# Machine-learning estimates (not first-principles results)

crystal, symmetry, method, predicted smallest direct gap [eV]
LuBi3O6, R3c, ML-HSE06, 3.43